Surrogate-model predictions

With estimated HSE06, we obtain for a Re(Hf)-Ni(Si) pair in hafnon (hafnium silicate) a complex binding energy (energy cost of separating the pair) for neutral defects of 3.31 eV. Calculations on interstitial vanadium complexed with interstitial F in silicon with estimated HSE06 yield a complex binding energy (energy cost of separating the pair) for F(i)⁺ + vanadium(i)⁰ -> (F(i)-vanadium(i))⁺ of 1.35 eV. Calculations on Ga on Al's site next to Sc on Al's site in α-Al2O3 in R-3c with ML-predicted HSE06 yield a complex binding energy (energy cost of separating the pair) for Ga(Al)⁰ + Sc(Al)⁺ -> (Ga(Al)-Sc(Al))⁺ of 0.08 eV. Calculations on B on C's site next to Zn on Si's site in 4H-SiC in P63mc with ML-predicted HSE06 yield a complex binding energy (energy cost of separating the pair) for B(C)⁰ + Zn(Si)⁻ -> (B(C)-Zn(Si))⁻ of 1.42 eV. With ML-HSE06, we obtain for a Ti(La)-Si(La) pair in A-type lanthanum oxide a complex binding energy (energy cost of separating the pair) for Si(La)⁺ + Ti(La)⁰ -> (Si(La)-Ti(La))⁺ of 0.3 eV. With estimated HSE06, we obtain for Re on Al's site next to interstitial Li in wurtzite AlN in P63mc a complex binding energy (energy cost of separating the pair) for Re(Al)³⁺ + Li(i)⁺ -> (Re(Al)-Li(i))⁴⁺ of -1.49 eV. Calculations on a Se(F)-La(Ca) pair in alpha-calcium fluoride with ML-HSE06 yield a complex binding energy (energy cost of separating the pair) for Fermi level at the conduction band minimum of 0.51 eV. With ML-HSE06, we obtain for a Hf(Si)-As(Si) pair in alpha-quartz silica a complex binding energy (energy cost of separating the pair) for neutral defects of 0.35 eV. With ML-HSE06, we obtain for Nb on Ga's site next to a vacancy of Ga in InGaZnO4 in P2/m (an ordered alloy) a complex binding energy (energy cost of separating the pair) for Nb(Ga)²⁺ + Vac(Ga)²⁻ -> (Nb(Ga)-Vac(Ga))⁰ of 2.29 eV. With estimated HSE06, we obtain for a Zr(B)-Na(B) pair in c-boron nitride a complex binding energy (energy cost of separating the pair) for neutral defects of 4.98 eV. With surrogate HSE06, we obtain for a Te(Ge)-Pd(Ge) pair in germanium a complex binding energy (energy cost of separating the pair) for neutral defects of 1.96 eV. With ML-HSE06, we obtain for a Vac(Zr)-Be(Si) pair in zircon (ZrSiO4) a complex binding energy (energy cost of separating the pair) for Fermi level in the middle of the gap of -2.13 eV.